According to ML-r²SCAN, Ga2O5 (space group P212121) has a bulk modulus of 138 GPa.
At the ML-r²SCAN level, TiC on AlP(110) shows an interface energy of 0.8 J/m^2.
According to ML-r²SCAN, Cr at infinite dilution in elemental iron (space group P6$_{3}$/mmc) has a ΔH$_{sol}$ (elemental solute reference) of 0.1 eV.
At the ML model of the study of a defect (r²SCAN, against HSE06's band edges, with one trapped carrier's self-interaction removed) level, Zn$_{Tm}$ in BaTm$_{2}$S$_{4}$ (space group Cmcm) (remark: further charges may be stable) shows a defect formation energy at mid-gap under the most favorable growth conditions of 1.1 eV.
At the ML-HSE06 + SOC level, GaAs/Si0.78125Ge0.21875 on GaAs(001) (remark: this method failed a lab check) shows a CBM of Si$_{0.78125}$Ge$_{0.21875}$ relative to GaAs of -0.5 eV.
At the ML-r²SCAN level, iron orthotantalate (space group C2/m) shows a static dielectric constant of 18.
At the ML-r²SCAN level, gold containing dissolved barium at 600 kelvin shows a ΔG$_{seg}$ at grain boundaries of -1.6 eV.
According to ML-HSE06 + SOC, the In$_{0.0625}$Al$_{0.875}$Ga$_{0.0625}$N/In$_{0.125}$Al$_{0.5}$Ga$_{0.375}$N heterojunction, strained to GaN (0001) (remark: this method failed a lab check) has a CBM of In$_{0.125}$Al$_{0.5}$Ga$_{0.375}$N relative to In$_{0.0625}$Al$_{0.875}$Ga$_{0.0625}$N of -0.7 eV.
According to ML-r²SCAN+rVV10, amorphous As4Se85Te11 (remark: a learned potential made the glass) has a mass density (ρ) of 4.4 g/cm^3.
According to ML-r²SCAN, BaPtO3 (space group C2/m) has an E$_{form}$ of -1.7 eV atom⁻¹.
At the ML-r²SCAN level, BaSr$_{2}$LaPt (space group P4/mmm) shows a rigidity modulus of 14 GPa.
At the ML-r²SCAN+rVV10 level, non-crystalline Si$_{0.56}$Al$_{0.25}$Ba$_{0.19}$O$_{1.685}$ (remark: a learned potential made the glass) shows a mass density (ρ) of 3.1 g/cm^3.